| crystal | symmetry | method | result |
|---|---|---|---|
| Zn₄ZrTi₃N₈ | Cm | ML-r2SCAN, quasi-harmonic to first order | r²SCAN orientation-averaged coefficient of linear thermal expansion at 300 K 6.7 ppm/°C |
| Fe3B | Pnma | ML-r²SCAN | average linear thermal expansion coefficient at 300 K 9.8 ppm/°C |